{"formula": "Au(111) on Ti5Si3(10−10) (Mn5Si3 structure)", "xc": "ML-r2SCAN+rVV10", "remark": "this method failed a lab check", "adhesion energy Wad (capped at twice the metal's surface energy) [J/m2]": 2.45}
{"formula": "Pt2NiAl", "sg": "Cmmm, #65", "xc": "ML-r2SCAN", "C12 [GPa]": 185}
{"formula": "C24H16Br4Sb2FeN8", "sg": "P-1, #2", "xc": "ML-r2SCAN+rVV10", "ΘD [K]": 256}
{"formula": "LaYSe2Te", "sg": "P31, #144", "case": "at a temperature of 300 K", "xc": "ML-r2SCAN", "percentage share of four-phonon interactions in the scattering of heat-conducting phonons": 7.8}
{"formula": "Tl2OsBr4F2", "sg": "C2/m, #12", "xc": "ML-HSE06", "estimated spin-orbit-corrected direct band-gap energy [eV]": 1.65}
{"formula": "Lu2VSbSe3", "sg": "R-3m, #166", "xc": "ML-r2SCAN", "volume-normalized absorption cross section of a small nanosphere in water (400–700 nm) [μm²/μm³]": 8.63}
{"formula": "Sc3Pd2Al4", "sg": "C2/m, #12", "xc": "ML-r2SCAN", "interband part of Im ε(ω) at a photon energy of 3 eV": 10.0}
{"formula": "HfScMnNbCu8Rh2", "sg": "Cm, #8", "xc": "ML-r2SCAN", "cohesive energy with SOC [eV atom⁻¹]": 4.64}
{"formula": "Sr2Ti7O16", "sg": "R-3, #148", "xc": "ML-HSE06", "sub-gap reflectivity R": 0.165}
{"formula": "LaSn(AsO4)2", "sg": "P-1, #2", "xc": "ML-r2SCAN+U shifted to the HSE06 gap", "optical absorption edge at 1 μm⁻¹ (direct transitions only) [eV]": 3.58}
{"formula": "La2Sn5 on GaSb(001)", "xc": "ML-r2SCAN with HSE06 band edges", "remark": "this method failed a lab check", "p-SBH [eV]": 0.39}
{"formula": "Y3Al5Te12", "sg": "Ia-3d", "xc": "ML-r2SCAN", "lattice contribution to the permittivity ε_latt": 6.2}
{"formula": "Ca4RhZn", "sg": "C2/c, #15", "xc": "ML-r2SCAN", "reflectance at a wavelength of 633 nm [%]": 64.7}
{"formula": "O12H4N2S2", "sg": "P-1, #2", "xc": "ML-r2SCAN+rVV10", "B [GPa]": 19}
{"formula": "Zn2Cd2GaBi9Se19", "sg": "I-4m2", "xc": "ML-r2SCAN+SOC", "valence-band spin-splitting energy [meV]": 3.62}
{"formula": "AgAlGe2O6", "sg": "C2/c, #15", "xc": "ML-r2SCAN", "vibrational free energy at 600 K [meV per atom]": -49}